Approximate values: calculated results with some random noise added.

The Eb (> 0 is attractive) for B_Si^{0} + B_Si^{0} ⇌ (B_Si–B_Si)^{0} for the (B_Si–B_Si) defect complex in α-quartz SiO2 (P3221) (remark: the host may rearrange around B_Si–B_Si(0)), according to approximate PBE0, is 1.92 eV.
The predicted Eb (> 0 is attractive) for p-type limit, EF = Ev for the (Si_Ga–Sc_Ga) defect complex in hexagonal GaN, using approximate HSE, is about 0.1 eV.
According to approximate r²SCAN, the Eb (> 0 is attractive) for C_Si^{2-} + Ge_Si^{2-} ⇌ (C_Si–Ge_Si)^{4-} for C on Si's site next to Ge on Si's site in beta-Si3N4 (P63/m) (remark: the host may rearrange around C_Si–Ge_Si(-4); some electrons of C_Si–Ge_Si(-4) may be the host's own; C_Si–Ge_Si(-4) may not be converged) equals -0.50 eV.
The approximate r²SCAN Eb (> 0 is attractive) for Ti_Al^{0} + H_i^{+} ⇌ (Ti_Al–H_i)^{+} for the (H_i–Ti_Al) defect complex in sapphire (Al2O3) is about 0.1 eV.
The approximate HSE functional places the Eb (> 0 is attractive) for EF = Ev + Eg/2 for the (Ti_Hf–Sn_Hf) defect complex in monoclinic HfO2 (P21/c) at -0.10 eV.
The Eb (> 0 is attractive) for V_Ge^{0} + H_i^{+} ⇌ (V_Ge–H_i)^{+} obtained with approximate PBE0 for a vacancy of Ge next to interstitial H in α-quartz GeO2 (P3121) (remark: v_Ge–H_i(+1) can rearrange into a lower defect; v_Ge–H_i can rearrange into a lower defect; v_Ge can rearrange into a lower defect) is 2.0 eV.
The approximate HSE result for the Eb (> 0 is attractive) for p-type limit, EF = Ev of the (C_As–As_Ga) defect complex in zinc-blende GaAs is 0.7 eV.
With the approximate HSE functional, the Eb (> 0 is attractive) for EF = Ev + Eg/2 for B on C's site next to B on C's site in 3C-SiC (F-43m) works out to -0.03 eV.
Here the Eb (> 0 is attractive) for n-type limit, EF = Ec for Mn on Ga's site next to a vacancy of N in wurtzite GaN (P63mc) is given by approximate HSE as 1.20 eV.
Question: For the (V_Si–P_Si) defect complex in quartz (SiO2) (P3221) (remark: P_Si–v_Si(-3) may not be converged; v_Si(-4) may not be converged), what is the Eb (> 0 is attractive) for n-type limit, EF = Ec in approximate HSE? Answer: 0.64 eV.
Approximate HSE Eb (> 0 is attractive) for F_O^{+} + S_O^{2+} ⇌ (F_O–S_O)^{3+} for the (S_O–F_O) defect complex in m-HfO2 (remark: a level of F_O–S_O may be missing): 0.11 eV.
In approximate HSE, the Eb (> 0 is attractive) for n-type limit, EF = Ec associated with the (In_Ga–Ca_Ga) defect complex in β-Ga2O3 is about 0.38 eV.
The short answer is that the approximate r²SCAN Eb (> 0 is attractive) for Ga_Al^{2-} + Si_Al^{-} ⇌ (Ga_Al–Si_Al)^{3-} for the (Si_Al–Ga_Al) defect complex in sapphire (Al2O3) (remark: some electrons of Ga_Al–Si_Al(-3) may be the host's own; some electrons of Ga_Al(-2) may be the host's own) is 0.6 eV.
[approximate PBE0] The Eb (> 0 is attractive) for Mg_Hf^{2-} + Ta_Hf^{+} ⇌ (Mg_Hf–Ta_Hf)^{-} for the (Ta_Hf–Mg_Hf) defect complex in monoclinic HfO2 is 0.75 eV.
Modelling the (Cu_i–Sr_Hf) defect complex in monoclinic HfO2 with approximate PBE0, one finds that the Eb (> 0 is attractive) for Sr_Hf^{-} + Cu_i^{2+} ⇌ (Sr_Hf–Cu_i)^{+} is about 1.60 eV.
Here the Eb (> 0 is attractive) for C_Si^{0} + H_i^{-} ⇌ (C_Si–H_i)^{-} for the (H_i–C_Si) defect complex in zinc-blende SiGe (ordered alloy) (remark: C_Si–H_i(-1) can rearrange into a lower defect; C_Si–H_i can rearrange into a lower defect; C_Si(0) can rearrange into a lower defect) is given by approximate HSE as about 0.65 eV.
As for Ti on Si's site next to interstitial C in 4H-SiC (P63mc), the Eb (> 0 is attractive) for Ti_Si^{0} + C_i^{2+} ⇌ (Ti_Si–C_i)^{2+} with approximate HSE comes out at about 0.94 eV.
